ML estimates

With ML-r2SCAN, we obtain for NbV4PdRu6 (space group Pmma) a reflectance at the dip of 61.5 %.
With ML-r2SCAN, we obtain for LaDy2Si7Ag2Pt4 (space group I4/mmm) a reflectance at the dip of 40.0 %.
With ML-r2SCAN, we obtain for Mg2HfZn3 (space group P4/mmm) a reflectance at the dip of 58.0 %.
Calculations on CaAu4In5 (space group P2/m) with ML-r2SCAN yield a reflectance at the dip of 70.2 %.
With ML-r2SCAN, we obtain for Ni2CuRu3 (space group P4/mmm) a reflectance at the dip of 68.5 %.
Calculations on Ag3Al4 (space group Immm) with ML-r2SCAN yield a reflectance at the dip of 72.8 %.
With ML-r2SCAN, we obtain for YMgNiAu (space group F-43m) a reflectance at the dip of 41.9 %.
With ML-r2SCAN, we obtain for Mn2SrPbN (space group P4/mmm) a reflectance at the dip of 40.8 %.
Calculations on SrMnFe7Si5 (space group Pmmm) with ML-r2SCAN yield a reflectance at the dip of 45.4 %.
Calculations on Sr2TaIn5Pd5 (space group P-3m1) with ML-r2SCAN yield a reflectance at the dip of 46.4 %.
With ML-r2SCAN, we obtain for RuCuZnAl (space group Pmmm) a reflectance at the dip of 38.1 %.
Calculations on Ca5La10Si6Sb9Pt20 (space group P31m) with ML-r²SCAN+rVV10 yield a reflectance at the dip of 39.7 %.